Calculated results with some random noise added

Calculations on In on Ga's site next to a vacancy of Ga in β-Ga2O3 (C2/m) with approximate HSE06 (remark: In_Ga–v_Ga can rearrange into a lower defect; v_Ga can rearrange into a lower defect) yield an E_bind (> 0 is attractive) for neutral defects of 0.31 eV. Calculations on Al on Hf's site next to Sc on Hf's site in monoclinic HfO2 (P21/c) with approximate HSE06 (remark: the host may rearrange around Al_Hf–Sc_Hf(0); the host may rearrange around Al_Hf(+1); the host may rearrange around Sc_Hf(+1)) yield an E_bind (> 0 is attractive) for Fermi level at the host's own trapped hole's level of 1.39 eV.